Estimates, from a fitted model

Columns: ML-estimated formation enthalpy [eV/atom]; ML-estimated Debye temperature [K]; ML-estimated coefficient of thermal conductivity [W/(m K)]; ML-estimated tensile modulus [GPa]; ML-estimated linear thermal expansion coefficient [10⁻⁶ K⁻¹]
vanadium(III) oxyfluoride (VOF) (space group P4/nmm, #129) is -2.92, 500, 5.8, 160, 14.3
Ni2Eu is -0.29, 240, 13, 100, 14.1
MgF3 is -3.01, 490, 7.8, 90, 17.6
Bi0.89Sb0.11 is 0.00, 120, 8, 37, 13.1
Ta0.96Re0.04 is -0.04, 270, 35, 200, 6.5
RuCaS3 is -1.15, 340, 2.8, 100, 12.5
thallium(III) sulfide (Tl2S3) is -0.24, 140, 0.74, 26, 20.7
Cu2Tl (space group Fm-3m) is 0.14, 190, 57, 67, 22.9